Machine-learning estimates, not calculations

We ran ML-r2SCAN+rVV10 on Y₂C(0001) on Bi₂Ir₂O₇(111) and found that its work of separation W_sep is 5.17 J/m2.
We ran ML-r2SCAN+rVV10 on InSb(100) on SrZnO₂(101) and found that its work of separation W_sep is 1.03 J/m2.
We ran ML-r2SCAN+rVV10 on Sc₂C(0001) on PtCoO₂(11-20) and found that its work of separation W_sep is 4.32 J/m2.
When CaMoO₄(001) (scheelite type) with a CuPd(110) overlayer is calculated with ML-r2SCAN+rVV10 (remark: this method failed a lab check: a work of adhesion's change between two substrates), the work of separation W_sep is 0.74 J/m2.
When Fm-3m Ag(111) on Fd-3m ZrMo2(111) is calculated with ML-r2SCAN+rVV10, the work of separation W_sep is 3 J/m2.
We ran ML-r2SCAN+rVV10 on NiB(010) on K₂O(111) (remark: this method failed a lab check: work of separation) and found that its work of separation W_sep is 0.57 J/m2.
We ran ML-r2SCAN+rVV10 on TmAu(100) on PdTe₂(0001) and found that its work of separation W_sep is 2.51 J/m2.
We ran ML-r2SCAN+rVV10 on ZnTiO₃(10−14) (ilmenite type) with a Cu₃Au(111) overlayer (remark: this method failed a lab check: a work of adhesion's change between two substrates) and found that its work of separation W_sep is 0.94 J/m2.
When LuPd(110) on Zr₃Te(110) is calculated with ML-r2SCAN+rVV10, the work of separation W_sep is 2.86 J/m2.
We ran ML-r2SCAN+rVV10 on P42/nmc ZrO2(001) on Pnma LaAsTe(001) and found that its work of separation W_sep is 0.85 J/m2.
We ran ML-r2SCAN+rVV10 on P4/mbm YB4(001) on Pnma Ni2Si(100) and found that its work of separation W_sep is 3.59 J/m2.
We ran ML-r2SCAN+rVV10 on FeRh(100) on CsCuO(010) (remark: this method failed a lab check: work of separation) and found that its work of separation W_sep is 0.54 J/m2.
When rhombohedral InSe(0001) on Pb₃O₄(110) is calculated with ML-r2SCAN+rVV10, the work of separation W_sep is 0.26 J/m2.
We ran ML-r2SCAN+rVV10 on NbO(110) (niobium monoxide type) with a Rh(111) overlayer (remark: this method has passed no lab check, and failed one on pairs that react) and found that its work of separation W_sep is 3.78 J/m2.
When La₃TaO₇(110) on CuRhO₂(10-14) is calculated with ML-r2SCAN+rVV10, the work of separation W_sep is 1.73 J/m2.
We ran ML-r2SCAN+rVV10 on SrHg(100) on Au(110) and found that its work of separation W_sep is 2.61 J/m2.
When TiRu(100) on YH₂(111) is calculated with ML-r2SCAN+rVV10, the work of separation W_sep is 3.12 J/m2.
When bcc W(110) on Nb₃Pt(110) is calculated with ML-r2SCAN+rVV10, the work of separation W_sep is 5.12 J/m2.
When LaRu₂(110) on YPt₂(110) is calculated with ML-r2SCAN+rVV10, the work of separation W_sep is 3.9 J/m2.
We ran ML-r2SCAN+rVV10 on VNi₃(101) on Hf₅Te₄(100) and found that its work of separation W_sep is 2.07 J/m2.
When Hf(0001) on InGaO₃(0001) is calculated with ML-r2SCAN+rVV10 (remark: this method failed a lab check: work of separation), the work of separation W_sep is 4.56 J/m2.
We ran ML-r2SCAN+rVV10 on Bi(0001) on Ge(111) (remark: this method failed a lab check: work of separation) and found that its work of separation W_sep is 0.86 J/m2.
When Nb₃B₂(100) on Dy(0001) is calculated with ML-r2SCAN+rVV10, the work of separation W_sep is 3.48 J/m2.
When AlAs(110) on cubic La₂O₃(110) is calculated with ML-r2SCAN+rVV10, the work of separation W_sep is 1.88 J/m2.
When MoN(11-20) on Pd₂B(101) is calculated with ML-r2SCAN+rVV10, the work of separation W_sep is 3.5 J/m2.
When LaYO₃(001) on PbBi₂S₄(001) is calculated with ML-r2SCAN+rVV10, the work of separation W_sep is 0.77 J/m2.
We ran ML-r2SCAN+rVV10 on Pd(110) on LiBr(100) (remark: this method failed a lab check: work of separation) and found that its work of separation W_sep is 0.85 J/m2.
We ran ML-r2SCAN+rVV10 on NaTlO₂(10-14) on CdAs₂O₆(10-10) and found that its work of separation W_sep is 1.03 J/m2.
When P63/mmc Ti2AlC(0001) on C2/m Ni3Sn4(001) is calculated with ML-r2SCAN+rVV10, the work of separation W_sep is 3.71 J/m2.
We ran ML-r2SCAN+rVV10 on V(110) on Zr-ended SrZrO3(101) (orthorhombic perovskite structure) (remark: this method failed a lab check: a work of adhesion's change between two substrates) and found that its work of separation W_sep is 2.19 J/m2.
When Ni₂Si(101) (Co2Si type) with a Zn(0001) overlayer is calculated with ML-r2SCAN+rVV10 (remark: this method has passed no lab check, and failed one on pairs that react), the work of separation W_sep is 2.43 J/m2.
We ran ML-r2SCAN+rVV10 on Sc₂O₃(110) (bixbyite type) with a Pd(001) overlayer (remark: this method failed a lab check: a work of adhesion's change between two substrates) and found that its work of separation W_sep is 1.34 J/m2.